Output of a DFT surrogate for real and hypothetical materials

With ML-r2SCAN meta-GGA, we obtain for trigonal SrCdRu₂O₈ in No. 164 an in-plane (ab) electron effective mass of 6.9 m0. Calculations on CoCrF4 in P321 with ML-r²SCAN+U shifted to the HSE06 gap yield an ideal solar conversion efficiency of a 0.5 micron thick PV cell without phonon-assisted absorption of 0.0 %.